Machine-learning estimates (not first-principles results)

When monoclinic Hf8ZnCd3Ca4O24 (Pm) is calculated with ML-r2SCAN meta-GGA, the average electron effective mass is 0.52 m0.